Q: What does ML-r2SCAN give for ScMg2Au3 in P-3m1?
A: The resistivity ρ at 300 K is 18.8 uOhm cm.

Task: estimate the ML-r2SCAN result for Zr2B2N in R-3m.
Answer: resistivity ρ at 300 K 12.6 uOhm cm

Q: What does ML-r2SCAN give for Sr2Sc3Si4As2Pt6 in I4/mmm?
A: The resistivity ρ at 300 K is 42.9 uOhm cm.

Q: What does ML-PBEsol give for K7LiSe in P-6m2, #187?
A: The resistivity ρ at 300 K is 8.1 uOhm cm.

Task: estimate the ML-r2SCAN result for Ti6Cu4Ag6Sn3Ge2 in P1, #1.
Answer: resistivity ρ at 300 K 100 uOhm cm

Q: What does ML-PBEsol give for ScCoGe in Pnma, #62?
A: The resistivity ρ at 300 K is 81 uOhm cm.

Task: estimate the ML-PBEsol result for YFeZn4 in Pmma.
Answer: resistivity ρ at 300 K 72 uOhm cm

Task: estimate the ML-r2SCAN result for Hf2NSe in P6_3/mmc, #194.
Answer: resistivity ρ at 300 K 29.8 uOhm cm

Task: estimate the ML-r2SCAN result for TiSi in Pnma, #62.
Answer: resistivity ρ at 300 K 20.4 uOhm cm

Task: estimate the ML-r2SCAN result for Al4SiNi5Pd4 in R3m.
Answer: resistivity ρ at 300 K 14.2 uOhm cm

Task: estimate the ML-r2SCAN result for Tb7Y5In11Pd8 in P-62m.
Answer: resistivity ρ at 300 K 70 uOhm cm

Task: estimate the ML-PBEsol + spin-orbit coupling result for TiNb6Al in R-3, #148.
Answer: resistivity ρ at 300 K 78 uOhm cm

Q: What does ML-r2SCAN give for VO in P-6m2, #187?
A: The resistivity ρ at 300 K is 23.2 uOhm cm.

Q: What does ML-r2SCAN give for ThSe in Fm-3m, #225?
A: The resistivity ρ at 300 K is 21.9 uOhm cm.

Task: estimate the ML-r2SCAN result for NiAuTe4 in P2/m.
Answer: resistivity ρ at 300 K 36.7 uOhm cm

Q: What does ML-r2SCAN give for ZrAgIr in P6_3/mmc, #194?
A: The resistivity ρ at 300 K is 27.6 uOhm cm.

Task: estimate the ML-r2SCAN result for Mo3B4 in P-4m2, #115.
Answer: resistivity ρ at 300 K 23.6 uOhm cm

Q: What does ML-r2SCAN give for Zr4GaCu5Ag4Pd16 in P-3m1, #164?
A: The resistivity ρ at 300 K is 16.6 uOhm cm.

Q: What does ML-r2SCAN give for Ti16Si12Se3O in P-1, #2?
A: The resistivity ρ at 300 K is 64 uOhm cm.

Q: What does ML-r2SCAN give for KAgGe6Sb2Pt13 in Amm2?
A: The resistivity ρ at 300 K is 41.6 uOhm cm.

Q: What does ML-r2SCAN give for Ta3Te2Pt16W9 in P3, #143?
A: The resistivity ρ at 300 K is 69 uOhm cm.

Q: What does ML-r2SCAN give for Y4Mo9N9 in F4132?
A: The resistivity ρ at 300 K is 138 uOhm cm.

Task: estimate the ML-r2SCAN result for Ti12Tl5V24Au10C24 in Cm, #8.
Answer: resistivity ρ at 300 K 54 uOhm cm

Q: What does ML-PBEsol + spin-orbit coupling give for Th3SnGe2 in P6/mmm, #191?
A: The resistivity ρ at 300 K is 49 uOhm cm.

Q: What does ML-PBEsol give for Ba3Ti3Fe6Co2As22 in P4/nmm, #129?
A: The resistivity ρ at 300 K is 80 uOhm cm.

Task: estimate the ML-r2SCAN result for Ce2Hf3Sn15O5 in P4_2/mmc, #131.
Answer: resistivity ρ at 300 K 52 uOhm cm

Task: estimate the ML-r2SCAN result for NbCoB3 in Cmcm, #63.
Answer: resistivity ρ at 300 K 15.2 uOhm cm

Q: What does ML-PBEsol give for HfTi3N in Pm, #6?
A: The resistivity ρ at 300 K is 61 uOhm cm.

Task: estimate the ML-r2SCAN result for MgCuSb in F-43m, #216.
Answer: resistivity ρ at 300 K 22.4 uOhm cm

Q: What does ML-r2SCAN give for MnVN in P4/nmm, #129?
A: The resistivity ρ at 300 K is 27.7 uOhm cm.

Task: estimate the ML-r2SCAN result for Cu3Cr in R3, #146.
Answer: resistivity ρ at 300 K 24.6 uOhm cm

Task: estimate the ML-PBEsol result for MgZnBP in P-3m1.
Answer: resistivity ρ at 300 K 44.1 uOhm cm